compound; symmetry; method; estimated E_gap [eV]
ordered Y₂Zn₀.₂₅Cd₀.₇₅SeS₃; P2₁/c; ML-DFT-HSE06; 2.42
Ba2As2O5; P21/c; ML-DFT-HSE06; 4.10
GeSSr₅Te₄Zn₂; P2₁/c; ML-GW (G0W0 from r²SCAN); 1.66
Zn6TeSeO4; Pc; ML-DFT-HSE06; 1.76
CdI2; P3m1; ML-DFT-HSE06; 3.10
As₂Br₂N₅ScSr₆Zr₂; P1̄; ML-DFT-HSE06; 1.58
C₅H₅BF₃NO; P1̄; ML-DFT-HSE06; 4.21
As₈CrNiTe₄Zn₂; P1̄; ML-DFT-HSE06; 0.00
Cl₃CoH₁₃N₂Si₆; P2₁; ML-DFT-HSE06; 3.33
O₁₃P₂Pb₈; C2/m; ML-DFT-HSE06; 3.39
BeH₅Rb₃; I4/mcm; ML-DFT-HSE06; 4.48
CaMg₁₄O₁₆Zn; Pmmm; ML-DFT-HSE06; 5.30
Cd₂Cs₂MgTe₄; Ibam; ML-DFT-HSE06; 2.74
As₄AtO₆Rb; P6/mmm; ML-DFT-HSE06; 3.30
LaCdAsO; P4/nmm; ML-DD-r²SCANH with spin-orbit coupling; 1.82
trigonal Na₄O₁₂Ti₅; -; ML-DFT-HSE06; 4.29
AgBiO₆Te; P3̄1c; ML-DFT-HSE06; 0.35
Al₂₇P₂₆Sb; F4̄3m; ML-DD-r²SCANH with spin-orbit coupling; 2.25
Co2Ni5Ga4P4; R3m; ML-DFT-HSE06; 0.00
BaS₄Sn₃; R3̄m; ML-DFT-HSE06; 0.58
C₁₁H₁₁Br₂N₂Sn; P2₁/m; ML-DFT-HSE06; 2.46
C₁₁H₁₁ClFeSi; Cc; ML-DFT-HSE06; 4.53
Mg2TiSnSi2O10; P21; ML-DFT-HSE06; 4.98
CH₅Al₃; P2₁2₁2₁; ML-DFT-HSE06; 4.12